Surrogate-model predictions

## monoclinic HfO2 (P21/c), N on O's site next to a vacancy of Hf
ML-predicted DFT-HSE06 results
binding energy of the complex (positive means attraction) for neutral pair from neutral constituents: 4.17 eV

## θ-Al2O3 (C2/m), Mg on Al's site next to Zn on Al's site
ML-predicted DFT-HSE06 results
binding energy of the complex (positive means attraction) for Mg_Al (q = -1) + Zn_Al (q = -1) ⇌ (Mg_Al-Zn_Al) (q = -2): -0.53 eV

## wurtzite aluminum nitride (P63mc), Y-on-Al substitution adjacent to interstitial Li
ML-predicted DFT-HSE06 results
binding energy of the complex (positive means attraction) for Y_Al (q = 0) + Li_i (q = +1) ⇌ (Y_Al-Li_i) (q = +1): 0.22 eV

## diamond cubic silicon (Fd-3m), substitutional Sb dopant adjacent to interstitial Co
ML-predicted DFT-HSE06 results
binding energy of the complex (positive means attraction) for Sb_Si (q = +1) + Co_i (q = 0) ⇌ (Sb_Si-Co_i) (q = +1): -0.11 eV

## zinc-blende GaAs (F-43m), Se on As's site next to a vacancy of As
ML-DFT-HSE06 results
binding energy of the complex (positive means attraction) for EF at midgap: 0.35 eV

## cubic Sc2O3 (Ia-3), Mg on Sc's site next to interstitial K
surrogate DFT-HSE06 results
binding energy of the complex (positive means attraction) for neutral pair from neutral constituents: 5.52 eV

## monoclinic zirconia (P21/c), As-on-Zr substitution adjacent to an In-on-Zr substitution
ML-DFT-HSE06 results
binding energy of the complex (positive means attraction) for Fermi level at the host's own trapped hole's level: 0.29 eV

## wurtzite ZnO (P63mc), Cu on Zn's site next to interstitial Na
ML-estimated DFT-HSE06 results
binding energy of the complex (positive means attraction) for neutral pair from neutral constituents: 0.85 eV

## hexagonal gallium nitride, C-on-Ga substitution adjacent to interstitial Li
ML-predicted DFT-HSE06 results
binding energy of the complex (positive means attraction) for C_Ga (q = +1) + Li_i (q = +1) + 2 e⁻ ⇌ (C_Ga-Li_i) (q = 0): 0.95 eV

## beta-gallium oxide (C2/m), S-on-O substitution adjacent to interstitial Mn
ML-DFT-HSE06 results
binding energy of the complex (positive means attraction) for S_O (q = 0) + Mn_i (q = +3) ⇌ (S_O-Mn_i) (q = +3): 0.03 eV

## Si2N2O (Cmc21), Al on Si's site next to S on O's site
estimated DFT-HSE06 results
binding energy of the complex (positive means attraction) for neutral pair from neutral constituents: 1.32 eV

## hexagonal La2O3 (P-3m1), C on La's site next to Sn on La's site
ML-predicted DFT-HSE06 results
binding energy of the complex (positive means attraction) for EF at midgap: 0.69 eV

## 3C-silicon carbide (F-43m), In-on-Si substitution adjacent to interstitial Be
estimated DFT-HSE06 results
binding energy of the complex (positive means attraction) for In_Si (q = -1) + Be_i (q = +2) ⇌ (In_Si-Be_i) (q = +1): 1.57 eV

## IGZO (P2/m), Al-on-Ga substitution adjacent to an As-on-O substitution, an ordered alloy
ML-DFT-HSE06 results
binding energy of the complex (positive means attraction) for Al_Ga (q = 0) + As_O (q = +1) ⇌ (Al_Ga-As_O) (q = +1): 0.09 eV

## CuAu-I ordered As2GaIn (P-4m2), Ni-on-Ga substitution adjacent to an In vacancy, an ordered alloy
ML-estimated DFT-HSE06 results
binding energy of the complex (positive means attraction) for Ni_Ga (q = -1) + V_In (q = -1) ⇌ (Ni_Ga-V_In) (q = -2): -0.02 eV

## cassiterite (tin dioxide), interstitial C adjacent to interstitial Na
ML-predicted DFT-HSE06 results
binding energy of the complex (positive means attraction) for neutral pair from neutral constituents: 0.55 eV

## HZO (Pc), B-on-Hf substitution adjacent to a Ti-on-Hf substitution, an ordered alloy
surrogate DFT-HSE06 results
binding energy of the complex (positive means attraction) for B_Hf (q = -1) + Ti_Hf (q = 0) ⇌ (B_Hf-Ti_Hf) (q = -1): 0.36 eV

## α-quartz SiO2 (P3221), Fe on Si's site next to interstitial Li
estimated DFT-HSE06 results
binding energy of the complex (positive means attraction) for Fe_Si (q = -1) + Li_i (q = +1) ⇌ (Fe_Si-Li_i) (q = 0): 1.31 eV

## zinc-blende ZnSe (F-43m), Al-on-Zn substitution adjacent to a Te-on-Se substitution
estimated DFT-HSE06 results
binding energy of the complex (positive means attraction) for EF at the CBM: 0.1 eV

## zinc-blende indium phosphide, Si-on-In substitution adjacent to interstitial Na
ML-estimated DFT-HSE06 results
binding energy of the complex (positive means attraction) for neutral pair from neutral constituents: -0.4 eV

## bixbyite indium oxide (Ia-3), Mo-on-In substitution adjacent to a Ta-on-In substitution
ML-predicted DFT-HSE06 results
binding energy of the complex (positive means attraction) for Mo_In (q = +1) + Ta_In (q = +2) ⇌ (Mo_In-Ta_In) (q = +3): -0.57 eV

## C (Fd-3m), Cr on C's site next to Ge on C's site
estimated DFT-HSE06 results
binding energy of the complex (positive means attraction) for neutral pair from neutral constituents: -1.12 eV

## zirconium silicate (I41/amd), Si-on-Zr antisite adjacent to a Zr vacancy
estimated DFT-HSE06 results
binding energy of the complex (positive means attraction) for Si_Zr (q = 0) + V_Zr (q = +1) ⇌ (Si_Zr-V_Zr) (q = +1): 0.87 eV

## hexagonal germanium dioxide, Ni-on-Ge substitution adjacent to interstitial Cu
ML-predicted DFT-HSE06 results
binding energy of the complex (positive means attraction) for EF at midgap: 1.99 eV